# Machine-learning estimates for real and hypothetical materials (not calculations)

[ML-r2SCAN] amorphous Sr53Al31Si16 oxide (remark: a learned potential made the glass): ΔEf = -3.18 eV per atom
[ML-r2SCANh] rhombohedral SrZr(BS₃)₂ (space group R3̄) (remark: without LO-TO splitting): maximum zone-center phonon frequency (no LO-TO splitting) = 817 cm⁻¹
[ML-r2SCAN, without spin-orbit coupling, over all directions] Ba6Ca3ZnCd2Se12 (space group P21/m): average electron effective mass = 0.41 m_0
[ML-r2SCAN+rVV10 with HSE06 band edges] antifluorite Rh₂P (110)/orthorhombic InS (100) (remark: this method failed a lab check): electron Schottky barrier = 0.21 eV